Estimates, from a fitted model

# ML-estimated band gap [electronvolts]; ML-estimated dielectric constant ε_∞; ML-estimated formation enthalpy [eV atom⁻¹]; ML-estimated melting point [K]
GeSe0.15S1.85: 3.06 5.2 -0.44 980
CaNb4O11: 3.71 5.1 -3.00 1800
Na2.11Ca0.89CdSb2: 0.85 10.5 -0.61 1100
Ag2In2SiS6: 2.41 5.7 -0.63 1200
ZrZn2SeO7: 4.24 3.41 -2.00 1400
K2SnAs1.96P0.04S6: 1.91 5.5 -0.69 780
Li2Y2Al2Te8O23: 4.20 3.93 -1.98 1200
GdTlS2: 2.19 7.1 -1.66 1600
NaFe(MoSe4)2: 0.99 9.2 -0.50 960
K1.2Li0.8Pb3C3O9F2: 4.36 3.50 -1.79 1000
Ba0.85Ca0.15Ag2SnS4: 1.77 5.9 -0.89 1200
Cs0.05Rb1.95PtBr6: 1.80 3.84 -1.19 800
BaCuBiS3: 1.28 8.1 -1.07 1100
Sr(GaSe2)2: 2.93 5.7 -1.23 1300
MgZn2S1.8Se1.2: 3.50 4.90 -1.19 1600
Te0.92Se0.08: 0.43 24.4 -0.02 670